Machine-learning estimates, not calculations

| crystal | functional | remark | work of separation [J/m²] |
|---|---|---|---|
| film of Nb3B2(110) [P4/mbm] on CaBr2(010) [Pnnm] | ML-r2SCAN+rVV10 | this method failed a lab check: work of separation | 0.98 |
| film of HfSiS(001) [P4/nmm] on ZnIn2Se4(100) [I-4] | ML-r2SCAN+rVV10 | this method failed a lab check: work of separation | 0.21 |
| film of Ca3Ti2O7(110) [Cmc21] on CdP2(100) [Pna21] | ML-r2SCAN+rVV10 | - | 0.83 |
| film of BaBiO3(111) [C2/m] on NbRuSb(110) [F-43m] | ML-r2SCAN+rVV10 | - | 3.17 |
| film of B13C2(01-12) [R-3m] on Li2S(110) [Fm-3m] | ML-r2SCAN+rVV10 | this method failed a lab check: work of separation | 1.25 |
| Fd-3m LuIr2(100) on I-43d Sc4C3(100) | ML-r2SCAN+rVV10 | this method failed a lab check: work of separation | 3.56 |
| film of Ba2ZnN2(001) [I4/mmm] on Nb2Se9(010) [P-1] | ML-r2SCAN+rVV10 | - | 0.82 |
| Pm-3m VTc(110) on Pmn21 Cu3PSe4(010) | ML-r2SCAN+rVV10 | this method failed a lab check: work of separation | 2.89 |
| film of YH2(111) [Fm-3m] on Cu3PSe4(010) [Pmn21] | ML-r2SCAN+rVV10 | this method failed a lab check: work of separation | 2.02 |
| film of In(101) [I4/mmm] on BaNiF6(11-20) [R-3m] | ML-r2SCAN+rVV10 | this method failed a lab check: work of separation | 1.89 |
| Cmcm ScGe(001) on Fd-3m SrPd2(100) | ML-r2SCAN+rVV10 | - | 2.18 |
| Os(0001) on top of NaTaO3(010) | ML-r2SCAN+rVV10 | this method failed a lab check: a work of adhesion's change between two substrates | 0.95 |
| film of Ti2AlN(0001) [P63/mmc] on Li2O(111) [Fm-3m] | ML-r2SCAN+rVV10 | this method failed a lab check: work of separation | 0.76 |
| film of Zr5Al3C(0001) [P63/mcm] on MoS2(0001) [R3m] | ML-r2SCAN+rVV10 | this method failed a lab check: work of separation | 1.37 |
| film of SrAg5(11-21) [P6/mmm] on Y2C(10-14) [R-3m] | ML-r2SCAN+rVV10 | - | 1.81 |
| R-3c Ga2O3(10-11) on Fm-3m LaN(100) | ML-r2SCAN+rVV10 | - | 1.75 |